According to ML-r2SCAN with HSE06 band edges, the point defect Cl_O in Sr2PtSnO6 (P21/c) (remark: further charges may be stable) has a (0/-1) thermodynamic transition level below the conduction band edge of 0.2 eV.
At the ML-HSE06 level, the point defect Sb_Sn in barium hexafluorostannate (R-3) (remark: further charges may be stable) shows a (0/-1) thermodynamic transition level below the conduction band edge of 2.0 eV.